About these data: all values are estimated by a machine-learned model of the named method and are neither calculated nor measured. Some random noise has been added.

Based on estimated HSE06, the interstitial trapping energy (energy before capture minus energy after, neutral charge states throughout) for the complex formed when interstitial Fe joins a vacancy decorated with four Te on adjacent substitutional sites in germanium is estimated at 1.6 eV.
In estimated HSE06, the interstitial-to-cluster binding energy associated with B at an interstitial site added to the S4V complex in germanium (remark: all defects neutral) is 4.1 eV.
The neutral-pair binding energy for Ge (Fd-3m) with an interstitial Cl atom sitting right next to Hf at a site normally held by Ge, according to estimated HSE06, is about 1.25 eV.
In estimated HSE06, the total binding energy (fully separated minus clustered, neutral charge states throughout) associated with a single GaCV defect in germanium is about 0.7 eV.
We consider B occupying one Ge site adjacent to the Se_Ge substitutional defect in germanium, for which the estimated HSE06 pair dissociation energy (energy needed to split the neutral pair into isolated neutral defects) is 1.2 eV.
